Rough figures, taken from calculations and perturbed at random

formula	symmetry	case	functional	remark	result
α-quartz SiO2	P3221	B on Si's site next to Mg on Si's site	approximate HSE06 hybrid DFT	the host may rearrange around Mg_Si(0)	binding energy (positive if they attract) (B_Si(-1) + Mg_Si(0) → B_Si–Mg_Si(-1)) 1.49 eV
alpha-Al2O3	R-3c	C on O's site next to a vacancy of O	approximate HSE06 hybrid DFT	C_O–v_O(+5) can rearrange into a lower defect; C_O–v_O(+5) may not be converged	binding energy (positive if they attract) (C_O(+3) + v_O(+2) → C_O–v_O(+5)) -1.51 eV
bixbyite In2O3	Ia-3, no. 206	complex formed by a F interstitial defect and substitutional Sn on the In site	approximate HSE06 hybrid DFT	Sn_In–F_i(+1) is lower with its parts further apart	transition level above valence band (+1/0) 0.6 eV
InGaZnO4	P2/m, no. 10	complex formed by the Zn vacancy and substitutional Sn on the In site, ordered alloy phase	approximate HSE06 hybrid DFT	Sn_In–v_Zn can rearrange into a lower defect	binding energy (positive if they attract) (Sn_In(+1) + v_Zn(-2) → Sn_In–v_Zn(-1)) 0.94 eV